Estimates for ideal, clean interfaces

formula & theory & remark & work of separation W$_{sep}$ [J/m²] \\
\hline
film of TiB$_2$(10-12) [P6/mmm] on CdS(100) [F-43m] & estimated r2SCAN+rVV10 & this method failed a lab check: work of separation & 2.33 \\
film of Pd$_2$B(101) [Pnnm] on TaN(10-10) [P-6m2] & estimated r2SCAN+rVV10 & - & 1.54 \\